# Output of a DFT surrogate for possibly hypothetical materials

Task: estimate the ML-DFT-r2SCAN result for Rh3ZnB (space group Pm-3m).
Answer: absorptive part ε2 of the complex permittivity for 633 nm light 27.1

Q: What does ML-DFT-r2SCAN give for La4NiBi (space group No. 166)?
A: The absorptive part ε2 of the complex permittivity for 633 nm light is 15.1.

Q: What does ML-DFT-r2SCAN give for RuCu2Mn5 (space group I4/mmm)?
A: The absorptive part ε2 of the complex permittivity for 633 nm light is 25.9.

Q: What does ML-DFT-r2SCAN give for Cu3In (space group No. 59)?
A: The absorptive part ε2 of the complex permittivity for 633 nm light is 3.6.

Task: estimate the ML-DFT-r2SCAN result for Sc12Mn4Zn3Ga2Rh3 (space group No. 44).
Answer: absorptive part ε2 of the complex permittivity for 633 nm light 15.4

Task: estimate the ML-DFT-r2SCAN result for CaNi5Ga2 (space group Immm).
Answer: absorptive part ε2 of the complex permittivity for 633 nm light 20.1

Q: What does ML-DFT-r2SCAN give for MgSc2Rh4Au (space group No. 65)?
A: The absorptive part ε2 of the complex permittivity for 633 nm light is 18.4.

Q: What does ML-DFT-r2SCAN give for TiV4Re5 (space group No. 123)?
A: The absorptive part ε2 of the complex permittivity for 633 nm light is 32.4.

Q: What does ML-DFT-r2SCAN give for TmTiGe (space group C2/m)?
A: The absorptive part ε2 of the complex permittivity for 633 nm light is 18.2.

Q: What does ML-DFT-r2SCAN give for Ca2ZnIn2 (space group No. 12)?
A: The absorptive part ε2 of the complex permittivity for 633 nm light is 18.3.

Task: estimate the ML-DFT-r2SCAN result for SiPt11 (space group No. 191).
Answer: absorptive part ε2 of the complex permittivity for 633 nm light 21.1

Q: What does ML-DFT-r2SCAN give for SrIrIn4 (space group No. 63)?
A: The absorptive part ε2 of the complex permittivity for 633 nm light is 17.4.

Task: estimate the ML-DFT-r2SCAN result for Y2RhAuC (space group No. 123).
Answer: absorptive part ε2 of the complex permittivity for 633 nm light 14.9

Task: estimate the ML-DFT-r2SCAN result for Zn5AuGa2 (space group Pbam).
Answer: absorptive part ε2 of the complex permittivity for 633 nm light 20.4

Q: What does ML-DFT-r2SCAN give for Ca6Yb4Co5Sn25 (space group No. 217)?
A: The absorptive part ε2 of the complex permittivity for 633 nm light is 26.5.

Q: What does ML-DFT-r2SCAN give for Gd4MgRh (space group No. 216)?
A: The absorptive part ε2 of the complex permittivity for 633 nm light is 17.8.

Q: What does ML-DFT-r2SCAN give for V3Fe11CuGeC (space group No. 160)?
A: The absorptive part ε2 of the complex permittivity for 633 nm light is 27.3.

Q: What does ML-DFT-r2SCAN give for In9B2N4 (space group No. 165)?
A: The absorptive part ε2 of the complex permittivity for 633 nm light is 19.6.

Q: What does ML-DFT-r2SCAN give for ScMgRh (space group No. 194)?
A: The absorptive part ε2 of the complex permittivity for 633 nm light is 17.3.

Task: estimate the ML-DFT-r2SCAN result for V5Fe4Zn (space group P4/mmm).
Answer: absorptive part ε2 of the complex permittivity for 633 nm light 21.0

Q: What does ML-DFT-r2SCAN give for Mn2Ni7 (space group No. 164)?
A: The absorptive part ε2 of the complex permittivity for 633 nm light is 22.5.

Task: estimate the ML-DFT-r2SCAN result for Sr9Ru8Rh16Au3 (space group No. 166).
Answer: absorptive part ε2 of the complex permittivity for 633 nm light 25.5

Q: What does ML-DFT-r2SCAN give for TaNb12Pt3 (space group No. 47)?
A: The absorptive part ε2 of the complex permittivity for 633 nm light is 36.3.

Task: estimate the ML-DFT-r2SCAN result for NbMo5W6 (space group No. 71).
Answer: absorptive part ε2 of the complex permittivity for 633 nm light 26.6

Task: estimate the ML-DFT-r2SCAN result for BaLaPd4GeSi3 (space group No. 129).
Answer: absorptive part ε2 of the complex permittivity for 633 nm light 10.7

Task: estimate the ML-DFT-r2SCAN result for HfFeGa2 (space group No. 187).
Answer: absorptive part ε2 of the complex permittivity for 633 nm light 20.8

Q: What does ML-DFT-r2SCAN give for Zn2Cu2Si32SnIr32 (space group No. 13)?
A: The absorptive part ε2 of the complex permittivity for 633 nm light is 13.6.

Q: What does ML-DFT-r2SCAN give for Mg2Ni3Be (space group No. 194)?
A: The absorptive part ε2 of the complex permittivity for 633 nm light is 16.7.

Q: What does ML-DFT-r2SCAN give for Sr2NiIrB2N2 (space group No. 115)?
A: The absorptive part ε2 of the complex permittivity for 633 nm light is 10.0.

Q: What does ML-DFT-r2SCAN give for Ni3WRu2 (space group P4/mmm)?
A: The absorptive part ε2 of the complex permittivity for 633 nm light is 36.2.

Task: estimate the ML-DFT-r2SCAN result for Sc2As3Ir3 (space group C2/c).
Answer: absorptive part ε2 of the complex permittivity for 633 nm light 18.3

Q: What does ML-DFT-r2SCAN give for YZr3Ru4 (space group No. 166)?
A: The absorptive part ε2 of the complex permittivity for 633 nm light is 20.8.